According to ML-r2SCAN, Al12GaSn3 (Pmmm) has an RMS Fermi velocity of 12.7 ×10⁵ m/s.
At the ML-r2SCAN level, BaCd2InSn (P4/nmm) shows an RMS Fermi velocity of 7.9 ×10⁵ m/s.
According to ML-r2SCAN, Y3Au2 (P4/mbm) has an RMS Fermi velocity of 2.39 ×10⁵ m/s.
According to ML-r2SCAN, Ca7TiFe7Si2Ir (Cm) has an RMS Fermi velocity of 2.07 ×10⁵ m/s.
According to ML-r2SCAN, Ge3Ni2Cu (P4/mmm) has an RMS Fermi velocity of 7.26 ×10⁵ m/s.
According to ML-r2SCAN, Ni2BeSi2 (P4/mmm) has an RMS Fermi velocity of 7.02 ×10⁵ m/s.
According to ML-r2SCAN, WMo14Zn (P4/mmm) has an RMS Fermi velocity of 5.31 ×10⁵ m/s.
At the ML-r2SCAN level, VSi2Pd (Cm) shows an RMS Fermi velocity of 3.12 ×10⁵ m/s.
According to ML-r2SCAN, Mn12Ir3Pt (P4/mmm) has an RMS Fermi velocity of 3.87 ×10⁵ m/s.
According to ML-r2SCAN, Tb2FeCo4Ni3Pd6 (P63/mmc) has an RMS Fermi velocity of 3.21 ×10⁵ m/s.
At the ML-r2SCAN level, BaIrSn (P213) shows an RMS Fermi velocity of 3.37 ×10⁵ m/s.
According to ML-r²SCAN+U, Ti2SnTaPd8 (Cmmm) has an RMS Fermi velocity of 3.16 ×10⁵ m/s.
At the ML-r2SCAN level, TbZrFe2 (P-3m1) shows an RMS Fermi velocity of 2.68 ×10⁵ m/s.
According to ML-r2SCAN, Ce15Y5Al4Ga8 (Amm2) has an RMS Fermi velocity of 1.17 ×10⁵ m/s.
At the ML-r2SCAN level, Hf7V3InGa6Au2 (Fm-3m) shows an RMS Fermi velocity of 2.60 ×10⁵ m/s.
At the ML-r2SCAN level, ScTi2V6GaPd2N3 (Pmn21) shows an RMS Fermi velocity of 1.87 ×10⁵ m/s.
According to ML-r2SCAN, Zr4TaTi4Ga2As2N5 (P3m1) has an RMS Fermi velocity of 3.89 ×10⁵ m/s.
According to ML-r2SCAN, SrMg6Al4 (P-6m2) has an RMS Fermi velocity of 6.81 ×10⁵ m/s.
At the ML-r²SCAN+rVV10 level, GaSe2F2 (Cmmm) shows an RMS Fermi velocity of 9.0 ×10⁵ m/s.
At the ML-r2SCAN level, WMn8Ru3 (P3m1) shows an RMS Fermi velocity of 1.19 ×10⁵ m/s.
According to ML-r2SCAN, DyCu4As2 (P42/mnm) has an RMS Fermi velocity of 6.05 ×10⁵ m/s.
At the ML-r2SCAN level, MoNi12Zr3 (P4/mmm) shows an RMS Fermi velocity of 2.35 ×10⁵ m/s.
At the ML-r2SCAN level, YHf3Ir4 (Pmmm) shows an RMS Fermi velocity of 5.24 ×10⁵ m/s.
At the ML-r2SCAN level, La3Ti4Cu4 (Immm) shows an RMS Fermi velocity of 2.15 ×10⁵ m/s.
At the ML-r2SCAN level, La3Sn2Zn (P4/mmm) shows an RMS Fermi velocity of 4.06 ×10⁵ m/s.
At the ML-r2SCAN level, Pt2NiAl (I4/mmm) shows an RMS Fermi velocity of 4.49 ×10⁵ m/s.
At the ML-r2SCAN level, Ti3CaGa2N2 (Pm-3m) shows an RMS Fermi velocity of 3.60 ×10⁵ m/s.
At the ML-r2SCAN level, Sr3Sc8Ag3SbTe5 (P-4m2) shows an RMS Fermi velocity of 2.73 ×10⁵ m/s.
According to ML-r2SCAN, Ca2CrNi4As3 (P-4m2) has an RMS Fermi velocity of 2.51 ×10⁵ m/s.
According to ML-r2SCAN, Zr2NbCN2 (I4/mmm) has an RMS Fermi velocity of 7.85 ×10⁵ m/s.
According to ML-r2SCAN, Ce3MnAl3Ge2 (P-62m) has an RMS Fermi velocity of 1.46 ×10⁵ m/s.
At the ML-r2SCAN level, NaYbSe2 (C2/c) shows an RMS Fermi velocity of 1.04 ×10⁵ m/s.